interface of SrTiO₃ with PbSnO₃, pseudomorphic on Ba₀.₅Sr₀.₅ZrO₃(001) / an ML model of a dielectric-dependent hybrid with spin–orbit coupling (remark: this method failed a lab check) / electron barrier from the first layer into the second: 0.0 eV
cubic Be₆CuCo (Fm3̄m) / ML-DFT-PBEsol / bulk modulus: 152 GPa
TiNi/GaSb(110) / ML-r2SCAN with HSE06 band edges (remark: this method failed a lab check) / electron barrier: 0.2 eV
AlHf2O3 (Cmmm) / ML-r2SCAN+rVV10 (remark: without LO-TO splitting) / highest zone-center phonon frequency: 653 cm⁻¹
SiO₂ with an AuPt metal gate / ML-DFT-r2SCAN (remark: a learned potential made the glass; this method failed a lab check) / effective work function: 5.0 eV
Ti₀.₄₂Si₀.₃₃Ge₀.₂₅Ox glass / ML-DFT-r2SCAN (remark: a learned potential made the glass) / static dielectric constant: 9
bilayer HfNBr / ML-r2SCAN+rVV10 (remark: this method failed a lab check) / work of separation: 0.25 J/m²
interface of Al₀.₁₈₇₅Ga₀.₈₁₂₅As with GaAs, pseudomorphic on InP(001) / ML-HSE06 with spin–orbit coupling (remark: this method failed a lab check) / hole barrier from the first layer into the second: -0.1 eV
Se₀.₄₇S₀.₂₂Ge₀.₂₁Ga₀.₁ glass / ML-r2SCAN+D3 (remark: a learned potential made the glass) / formation energy: -0.3 eV/atom
Pd2Au3Sn3 (I4/mcm) / ML-r2SCAN+rVV10 / bulk modulus: 120 GPa
monoclinic CuAgSe₃ (C2/c) / ML-rev-vdW-DF2 / estimated band gap: 0.0 eV
tetragonal GaZn₂BiTe₄ (I4̄2m) / ML-DFT-r2SCAN / electronic permittivity by r2SCAN: 11
CsKTiSe3 (P1) / ML-r2SCAN+rVV10 / hole mass: 1.4 m_e
Bi3Zr on amorphous Al2O3 / ML-DFT-r2SCAN (remark: a learned potential made the glass) / unrelaxed work of separation: 0.4 J/m²
Zn6Ga12Sn (R-3m) / ML-DFT-r2SCAN / estimated band gap: 0.0 eV
cubic IrTiSr₂O₆ (Fm3̄m) / ML-DFT-r2SCAN / shear modulus: 99 GPa
NbZn₃/GaAs(001) / ML-r2SCAN with HSE06 band edges (remark: this method failed a lab check) / electron barrier: 0.6 eV
trigonal SrMg₂As₂(0001) deposited on tetragonal CuGaS₂(110) / ML-r2SCAN+rVV10 with HSE06 band edges / valence offset (film less substrate): 0.2 eV
HfO₂ with a Mg₃Hf metal gate, with 7 O/nm² at the interface / ML-DFT-r2SCAN (remark: a learned potential made the glass; this method failed a lab check) / effective work function: 3.3 eV
Mg2VO4 (I4/mmm), (001) surface / ML-RPBE / adsorption energy of O by RPBE: 2.2 eV
monoclinic In₃ZnVSe₂S₄ (P2₁/m) / ML-DFT-HSE06 / electronic permittivity: 7.3
monoclinic ScSGe₄·H₂Ge (C2/c) / ML-r2SCAN+U / mean electron effective mass: 0.4 electron masses
amorphous Zr84Si16 oxide / ML-r2SCAN+rVV10 (remark: a learned potential made the glass) / density: 5.0 g/cm³
monoclinic Au₃Sr₂Na₁₅Se₇O₁₆ (P2₁) / ML-DFT-r2SCAN / bulk modulus: 42 GPa